# Properties predicted by machine learning for materials that may not exist

GaAs1−xSbx (x = 0.1875)/Al0.0625Ga0.9375P0.9375Sb0.0625 heterostructure grown on Ge(110); ML-HSE06 + spin-orbit coupling (remark: this method failed a lab check); barrier height for electrons going from the first layer to the second layer 0.14 eV
ZnGe4Sb3PdS9O6 in P-1; ML-DFT (r2SCAN); static k value 11.7
K3SbTl6Se12 in P-3, neutral vacant Se site (VSe), Se-rich; ML-DFT (r2SCAN); defect formation enthalpy ΔH_f 0.52 eV
Tl(0001) on BAs(110) (zinc blende structure); ML-r²SCAN+rVV10 with HSE06 band edges; Schottky barrier Φ_n 1.47 eV